Surrogate-model predictions

compound  functional  remark  result
Mg(0001)/V-terminated V₂AlC(0001)  ML-estimated r2SCAN+rVV10  this method has passed no lab check, and failed one on pairs that react  ideal work of separation (W_sep) 2.74 J m⁻²
Pb(100) [Fm3̄m] deposited on Sr₂NBr(101̄4) [R3̄m]  ML-estimated r2SCAN+rVV10  this method failed a lab check: work of separation  separation work 0.68 J m⁻²
LaSb₅O₁₂(101̄4) [R3̄m] deposited on InGaAs₂(100) [P4̄m2] [zincblende (110)]  ML-estimated r2SCAN+rVV10  -  separation work 0.89 J m⁻²
HfRu(110) [Pm3̄m] deposited on LaRhO₃(100) [Pnma]  ML-estimated r2SCAN+rVV10  this method failed a lab check: work of separation  separation work 4.5 J m⁻²